Surrogate-model predictions for materials that may not exist (not simulated directly):

Calculations on the cesium potassium uranium fluoride CsKUF6 [P312] with ML-r2SCAN+U yield a ΔEf of -3.6 eV per atom.